Output of a DFT surrogate for real and hypothetical materials (not first-principles results).

ScTe in Fm-3m, Te migration by the interstitial mechanism, path: the easiest / ML-r²SCAN on a learned potential's paths / migration barrier: 0.10 eV
melt-quenched amorphous 73.7ZnO·17Ga2O3·9.4WO3 / ML-DFT-r2SCAN (remark: a learned potential made the glass) / static dielectric constant: 13.1
Y3Ru in P4/mmm / ML-DFT-r2SCAN / shear modulus: 30.8 GPa
Li2Ca3Ta2O9 in P-1 / ML-DFT-HSE06 / estimated band gap: 5.49 eV
CaZnO2 in Pna2_1, substitutional bromine impurity at the oxygen site, optimal growth conditions for forming the defect / ML-r²SCAN with HSE06 band edges (remark: further charges may be stable) / formation energy with Fermi level in mid gap: 0.32 eV
MgGa4S7 in Pmn2_1 / ML-r²SCAN+rVV10 / mean lattice thermal conductivity with one isotope of each element at 300 K by the Boltzmann equation in r2SCAN: 4.5 W/(m K)
NaAuSe2 in P2_1/c, gold vacancy defect, optimal growth conditions for forming the defect / ML-r²SCAN+rVV10 with HSE06 band edges (remark: further charges may be stable) / formation energy with Fermi level in mid gap: 1.18 eV
Ga7As3O18 in P2_1/c / an ML model of an optimally tuned hybrid with spin-orbit coupling / estimated band gap: 4.65 eV
amorphous SiO2/HfO2 with a mixed-oxide dipole layer (75% Pm, 25% Eu) / ML-DFT-r2SCAN (remark: a learned potential made the glass; this method failed a lab check; the HfO2 is largely crystalline) / threshold shift: -0.519 V
film of Cr(110) [Im-3m] on MgSb2O6(001) [P4_2/mnm] / ML-r²SCAN+rVV10 (remark: this method failed a lab check) / work of separation: 4.28 J/m²
Ca3V4CdCl4O12 in P4_2/m / ML-r²SCAN and r²SCAN+rVV10 / static dielectric constant: 11.6
BeAlAsS in P3m1 / ML-DFT-r2SCAN / electronic permittivity by r2SCAN: 6.50
Nd4Co2C3 (001) in P2/m / ML-RPBE / adsorption energy of H by RPBE: -0.73 eV
KBa3GaO6 in R-3c / ML-DFT-r2SCAN / estimated band gap: 2.28 eV
Si/Si0.8125Ge0.1875 on GaAs(110) / ML-HSE06 with spin–orbit coupling (remark: this method failed a lab check) / hole barrier from the first layer into the second: -0.10 eV
terbium orthoborate in C2/c / ML-DFT-r2SCAN / hole mass: 3.8 m_e